Surrogate-model predictions

We ran surrogate r²SCAN+rVV10 on P63/mcm Hf5Si3(10-10) on Fd-3m Ge(100) (remark: this method failed a lab check: work of separation) and found that its work of separation is 2.82 J/m². We ran surrogate r²SCAN+rVV10 on CaAg(001) (Cmcm) on NbRh$_3$(111) (Pm-3m) and found that its work of separation is 2.72 J/m². We ran surrogate r²SCAN+rVV10 on TiB$_2$(10-11) (P6/mmm) on Cs$_2$GeF$_6$(111) (Fm-3m) (remark: this method failed a lab check: work of separation) and found that its work of separation is 0.62 J/m². We ran surrogate r²SCAN+rVV10 on Pnnm OsP2(101) on Pca21 PtGeSe(010) and found that its work of separation is 2.22 J/m².